Rough figures, taken from calculations and perturbed at random

bixbyite In2O3 (Ia-3), Zn on the In sublattice and one Ga atom in place of a host In atom on neighbouring sites; approximate HSE06 (remark: the host may rearrange around Ga_In–Zn_In(+1); the host may rearrange around Zn_In(+1)); binding energy of the complex formed via Ga_In(0) + Zn_In(+1) → Ga_In–Zn_In(+1): -0.43 eV
diamond cubic Si (Fd-3m), O at an interstitial site next to substitutional Ge on the Si site; approximate HSE06; energy gain upon Ge_Si(0) + O_i(0) → Ge_Si–O_i(0): 0.25 eV
wurtzite GaN, S_N substitutional defect directly beside substitutional Zn on the Ga site; approximate HSE06; pair binding energy at total charge 0: 1.23 eV
tetragonal SrTiO3 (I4/mcm), Mg substituting for Ti beside a Mg_Ti substitution; approximate HSE06 (remark: sensitive to the host's soft mode; the perfect host can distort, which the reference lacks; the host may rearrange around Mg_Ti–Mg_Ti(0); the host may rearrange around Mg_Ti(0)); charge-neutral pair binding energy: 0.43 eV
monoclinic HfO2, In_Hf-Sc_Hf pair; approximate HSE06; fixed-charge binding energy (q = -1): 0.49 eV
h-BN (P63/mmc), nearest-neighbor pair of an extra, interstitial H atom and B in place of one N atom; approximate HSE06; binding energy (positive if they attract) (B_N(0) + H_i(-1) → B_N–H_i(-1)): 2.72 eV
ZrSiO4 (I41/amd), F_O-V_Si complex; approximate HSE06 (remark: F_O–v_Si can rearrange into a lower defect; v_Si can rearrange into a lower defect); binding energy associated with F_O(+1) + v_Si(-4) → F_O–v_Si(-3): 3.05 eV
α-Al2O3, F_O substitutional defect paired with an interstitial O atom at nearest-neighbour distance; approximate HSE06 (remark: F_O–O_i(-1) has rearranged away from the named sites); binding energy (positive if they attract) (Fermi level at mid-gap): 3.11 eV
CuAu-I ordered InGaAs2 (P-4m2), Si occupying one Ga site directly beside substitutional Si on the Ga site, an ordered alloy; approximate HSE06 (remark: Si_Ga–Si_Ga(+2) can rearrange into a lower defect); binding energy (positive if they attract) (Si_Ga(+1) + Si_Ga(+1) → Si_Ga–Si_Ga(+2)): -0.05 eV
wurtzite AlN, Zr-on-Al substitution with one Zn atom in place of a host Al atom as its nearest neighbour; approximate HSE06; complex binding energy, Zn_Al(-1) + Zr_Al(0) → Zn_Al–Zr_Al(-1): 0.08 eV
4H-SiC (P63mc), Ge on Si's site next to Sc on Si's site; approximate HSE06; binding energy associated with Ge_Si(0) + Sc_Si(0) → Ge_Si–Sc_Si(0): 0.17 eV
wurtzite ZnO (P63mc), one S atom in place of a host O atom and S on the O sublattice side by side; approximate HSE06; binding energy (positive if they attract) (between neutral defects): -0.02 eV
cubic GaAs, S_As-Si_Ga complex; approximate HSE06; binding energy (positive if they attract) (S_As(+1) + Si_Ga(+1) + e⁻ → S_As–Si_Ga(+1)): -0.11 eV
germanium, complex of a germanium vacancy and a H_i interstitial; approximate HSE06; fixed-charge binding energy for v_Ge(-2) + H_i(+1) → v_Ge–H_i(-1): 2.02 eV
monoclinic ZrO2, H at an interstitial site as a nearest neighbour of the Ta-on-Zr substitution; approximate HSE06; complex binding energy for total charge -1: 0.4 eV
cassiterite (SnO2), nearest-neighbour configuration of one Nb atom in place of a host Sn atom and a single Sn vacancy; approximate HSE06 (remark: Nb_Sn–v_Sn can rearrange into a lower defect; v_Sn(-4) may not be converged; v_Sn can rearrange into a lower defect); binding energy (Fermi level at the conduction band's bottom): 2.7 eV
cubic Sc2O3 (Ia-3), substitutional Si on the Sc sublattice paired with a H_i interstitial; approximate HSE06; binding energy (Fermi level at the conduction band's bottom): -0.56 eV
anatase TiO2, F_O-V_Ti pair; approximate HSE06 (remark: the host may rearrange around v_Ti(0)); binding energy for E_F pinned at mid-gap: 0.76 eV
zinc-blende InP (F-43m), Be on In's site next to C on P's site; approximate HSE06; binding energy, neutral complex from neutral partners: 0.03 eV
β-Si3N4 (P63/m), one Al atom in place of a host Si atom adjacent to the Mg_Si substitutional defect; approximate HSE06; neutral binding energy: 0.59 eV
zinc-blende CdTe, one As atom in place of a host Te atom and In on the Cd sublattice side by side; approximate HSE06; binding energy of the neutral pair: 2.1 eV
bulk 2H-WS2, complex of N on the S site and a W vacancy; approximate HSE06; binding energy of the pair in charge state 0: 0.01 eV
Cu2O (Pn-3m), Cl-on-O substitution with a vacancy left by a missing O atom as its nearest neighbour; approximate HSE06; binding energy for Cl_O(+1) + v_O(0) → Cl_O–v_O(+1): 0.1 eV
zinc-blende GaP (F-43m), Zn on Ga's site next to interstitial H; approximate HSE06; stabilization energy of the pair in Zn_Ga(-1) + H_i(-1) → Zn_Ga–H_i(-2): -0.4 eV
α-quartz SiO2, C on Si's site next to interstitial F; approximate HSE06 (remark: C_Si–F_i(0) can rearrange into a lower defect; C_Si–F_i can rearrange into a lower defect; F_i can rearrange into a lower defect); binding energy of the pair in charge state 0: 1.16 eV
β-Ga2O3, single Li interstitial paired with a single Fe atom replacing Ga at nearest-neighbour distance; approximate HSE06; binding energy (positive if they attract) (Fermi level at the host's own trapped hole's level): -0.52 eV
tetragonal SnO, 1NN complex of the F_O substitutional defect with N substituting for O; approximate HSE06; energy gain upon F_O(+1) + N_O(-1) → F_O–N_O(0): 0.11 eV
InGaZnO4 (P2/m), Li on Zn's site next to interstitial F, an ordered alloy; approximate HSE06 (remark: Li_Zn–F_i(0) can rearrange into a lower defect; Li_Zn–F_i can rearrange into a lower defect; F_i can rearrange into a lower defect); binding energy for Li_Zn(0) + F_i(0) → Li_Zn–F_i(0): 0.63 eV